Machine-learning estimates, not calculations

diamond cubic Si in Fd-3m, Ag_Si–F_i by ML-estimated DFT-HSE06 -> pairing energy for Ag_Si^× + F_i^• ⇌ (Ag_Si–F_i)^• (> 0 is attractive) 0.76 eV
corundum Al2O3 in R-3c, Sn_i migration, +2 charge state by ML-estimated DFT-HSE06 -> migration barrier 2.46 eV
monoclinic ZrO2, Mg_Zr–Vac_Zr by ML-predicted DFT-HSE06 -> pairing energy for Mg_Zr^× + Vac_Zr^× ⇌ (Mg_Zr–Vac_Zr)^× (> 0 is attractive) 1.14 eV
3C-SiC in F-43m, In_i migration, +3 charge state by ML-DFT-r2SCAN -> migration barrier 3.37 eV
alpha-GaN, W_Ga–Zn_Ga by ML-estimated DFT-HSE06 -> pairing energy for W_Ga^•• + Zn_Ga′ ⇌ (W_Ga–Zn_Ga)^• (> 0 is attractive) 1.04 eV
polar orthorhombic HfO2 in Pca21, C_O–Sn_Hf by surrogate DFT-HSE06 (remark: shallow levels aren't counted) -> (+2/+4) thermodynamic transition level above the valence band edge 2.78 eV
zinc-blende GaAs in F-43m, Cu on Ga's site next to P on Ga's site by ML-DFT-HSE06 -> pairing energy for Cu_Ga′′ + P_Ga^•• ⇌ (Cu_Ga–P_Ga)^× (> 0 is attractive) 1.21 eV
wurtzite BeO in P63mc, Hf on Be's site next to Y on Be's site by surrogate DFT-HSE06 -> pairing energy for Hf_Be′ + Y_Be′ ⇌ (Hf_Be–Y_Be)′′ (> 0 is attractive) 1.99 eV